Calculated results with some random noise added

Formula; Space group; System; Theory; Remark; Result
monoclinic HfO2; #14; nearest-neighbor Nb_Hf–Ba_Hf pair; approximate HSE; "the host may rearrange around Ba_Hf–Nb_Hf(+2); a lower state of Ba_Hf–Nb_Hf(+2) may be missing; the host may rearrange around Ba_Hf–Nb_Hf(+1)"; (+2/+1) CTL below the CBM 5.11 eV
β-Ga2O3; C2/m; Al on Ga's site next to a vacancy of Ga; approximate HSE; "Al_Ga–v_Ga can rearrange into a lower defect; v_Ga can rearrange into a lower defect"; pair binding energy (energy cost of separating the pair) for Al_Ga^{×} + v_Ga′ ⇌ (Al_Ga-v_Ga)′ -0.29 eV
wurtzite GaN; P63mc; Ca on Ga's site next to P on N's site; approximate HSE; Ca_Ga–P_N can rearrange into a lower defect; (0/-1) CTL above the VBM 1.46 eV
monoclinic ZrO2; P21/c; Hf on Zr's site next to Nb on Zr's site; approximate HSE; -; pair binding energy (energy cost of separating the pair) for Fermi energy at the conduction band edge 0.07 eV
cubic diamond (C); -; nearest-neighbor S_C–Ge_C pair; approximate HSE; -; pair binding energy (energy cost of separating the pair) for Fermi energy at mid-gap -0.53 eV
zinc-blende CdTe; F-43m; F on Te's site next to a vacancy of Cd; approximate HSE; -; pair binding energy (energy cost of separating the pair) for F_Te^{•} + v_Cd′′ ⇌ (F_Te-v_Cd)′ 1.23 eV
A-type La2O3; -; N_O center; approximate HSE; -; (0/-1) CTL above the VBM 1.46 eV
hexagonal BN; -; nearest-neighbor O_N–N_B pair; approximate HSE; "some electrons of N_B–O_N(-2) may be the host's own; the host may rearrange around N_B(-1)"; pair binding energy (energy cost of separating the pair) for N_B′ + O_N′ ⇌ (N_B-O_N)′′ 5.07 eV